Machine-learning estimates, not calculations

the Ir₃Si₄(100)/Ni₃Sn₄(100) interface was studied in ML-predicted r2SCAN+rVV10, where its work of separation equals 2.85 J/m².

P-6m2 NbN(10-11) on Pm-3m Cu3Au(100) was studied in ML-predicted r2SCAN+rVV10, where its work of separation equals 3.34 J/m².

the CaAg(001)/AlInN₂(100) [wurtzite (11-20)] interface was studied in ML-predicted r2SCAN+rVV10 (remark: this method failed a lab check: work of separation), where its work of separation equals 1.98 J/m².

I4/mmm TiGa3(001) on R-3m PtCoO2(0001) was studied in ML-predicted r2SCAN+rVV10, where its work of separation equals 5.78 J/m².

Within ML-predicted r2SCAN+rVV10, the MgMoO₄(110)/CaZn₂P₂(0001) interface is found to have a work of separation of 0.45 J/m².

Within ML-predicted r2SCAN+rVV10, the Cs₂TeCl₆(111)/CdF₂(111) interface is found to have a work of separation of 0.34 J/m².

Fm-3m Ir(111) on P-421m BaS3(100) was studied in ML-predicted r2SCAN+rVV10 (remark: this method failed a lab check: work of separation), where its work of separation equals 2.18 J/m².

Pm-3m FeNi3(110) on Cmcm CsCuO(110) was studied in ML-predicted r2SCAN+rVV10 (remark: this method failed a lab check: work of separation), where its work of separation equals 0.47 J/m².